WS2O8 (C2/m); ML-r2SCAN+rVV10; electron effective mass 4 m₀
C7H9NO4S (P-1); ML-r2SCAN+rVV10; electron effective mass 6 m₀
ZnMg4S5 (P21); ML-r2SCAN, without spin-orbit coupling, over all directions; electron effective mass 0.27 m₀
InGe2As (Pmn21); ML-r2SCAN+rVV10; electron effective mass 0.05 m₀